Estimated by a model fitted to DFT

* KInTe2(110) [I4/mcm] with a CdBr2(0001) [P6_3mc] overlayer: estimated r2SCAN+rVV10 work of separation per unit area 0.19 J/m²
* Im-3m W(111) on Cmcm HfTe5(010): estimated r2SCAN+rVV10 work of separation per unit area 1.88 J/m²
* Si(100) [Fd-3m] with a CoPt(101) [P4/mmm] overlayer: estimated r2SCAN+rVV10 (remark: this method failed a lab check: work of separation) work of separation per unit area 3.29 J/m²
* La(100) [Fm-3m] with a VRh3(100) [Pm-3m] overlayer: estimated r2SCAN+rVV10 work of separation per unit area 3.84 J/m²
* P-6m2 TaN(10-10) on P6222 TaGe2(0001): estimated r2SCAN+rVV10 work of separation per unit area 1.89 J/m²
* CdSe(0001)A [P6_3mc] with a ZrB2(0001) [P6/mmm] overlayer: estimated r2SCAN+rVV10 (remark: this method failed a lab check: work of separation) work of separation per unit area 2.92 J/m²
* RuO2(110) [P4_2/mnm] with a ZrN(100) [Fm-3m] overlayer: estimated r2SCAN+rVV10 work of separation per unit area 3.81 J/m²
* Si(110) [Fd-3m] with a GdGaO3(100) [Pnma] overlayer: estimated r2SCAN+rVV10 work of separation per unit area 2.02 J/m²
* Pbcn W2C(010) on Fm-3m PbS(110): estimated r2SCAN+rVV10 (remark: this method failed a lab check: work of separation) work of separation per unit area 2.05 J/m²
* SrZnO2(100) [Pnma] with a RhSi(111) [P2_13] overlayer: estimated r2SCAN+rVV10 (remark: this method failed a lab check: work of separation) work of separation per unit area 1.48 J/m²
* Pnnm FeP2(101) on Pnnm OsP2(101): estimated r2SCAN+rVV10 work of separation per unit area 3.92 J/m²
* Y(0001) in contact with Y2Si2O7(110) (thortveitite type): estimated r2SCAN+rVV10 (remark: this method failed a lab check: a work of adhesion's change between two substrates) interface separation energy 1.42 J/m²
* GaGeTe(0001) [R-3m] with a MnPt(110) [P4/mmm] overlayer: estimated r2SCAN+rVV10 (remark: this method failed a lab check: work of separation) work of separation per unit area 0.88 J/m²
* Cu(111) [Fm-3m] with a PrMg(111) [Pm-3m] overlayer: estimated r2SCAN+rVV10 work of separation per unit area 2.25 J/m²
* BiSe2(10-1) [C2/m] with a PtTe2(0001) [P-3m1] overlayer: estimated r2SCAN+rVV10 (remark: this method failed a lab check: work of separation) work of separation per unit area 0.39 J/m²
* ZrO2(001) [P4_2/nmc] with a HfGe2(010) [Cmcm] overlayer: estimated r2SCAN+rVV10 (remark: this method failed a lab check: work of separation) work of separation per unit area 2.11 J/m²
* Ru(10-11) [P6_3/mmc] with a Hf5Si3(10-10) [P6_3/mcm] overlayer: estimated r2SCAN+rVV10 work of separation per unit area 5.4 J/m²
* P63/mmc Ti(10-10) on Pnma GaO2H(100): estimated r2SCAN+rVV10 (remark: this method failed a lab check: work of separation) work of separation per unit area 4.8 J/m²
* Hf3Al3C5(0001) [P6_3/mmc] with a BaAg2(011) [Imma] overlayer: estimated r2SCAN+rVV10 work of separation per unit area 1.78 J/m²
* CdZnTe2(001) [P-4m2] [zincblende (100)] with a LaGa2(10-12) [P6/mmm] overlayer: estimated r2SCAN+rVV10 (remark: this method failed a lab check: work of separation) work of separation per unit area 1.55 J/m²
* RbLuO2(10-14) [R-3m] with a K(111) [Im-3m] overlayer: estimated r2SCAN+rVV10 (remark: this method failed a lab check: work of separation) work of separation per unit area 0.24 J/m²
* Cc Ga2Se3(010) on F-43m BP(110): estimated r2SCAN+rVV10 work of separation per unit area 0.89 J/m²
* BaWO4(101) [I4_1/a] with a Nb5Ge3(211) [I4/mcm] overlayer: estimated r2SCAN+rVV10 (remark: this method failed a lab check: work of separation) work of separation per unit area 0.91 J/m²
* F-43m GaSb(100) on P4/nmm CaHCl(001): estimated r2SCAN+rVV10 work of separation per unit area 0.18 J/m²